According to ML-r2SCAN, Ta₃NbAl₉B₆Sb in P6/mmm, No. 191 has a shear modulus of 97 GPa.

According to ML-r2SCAN, LaSc₂ in R3̄m, No. 166 has a shear modulus of 24.6 GPa.

According to ML-r2SCAN+U, Ca₂TaVO₆ in P2₁/m, No. 11 has a shear modulus of 96 GPa.

At the ML-r2SCAN level, Sr₅NbN₅ in Pbcm, No. 57 shows a shear modulus of 37.7 GPa.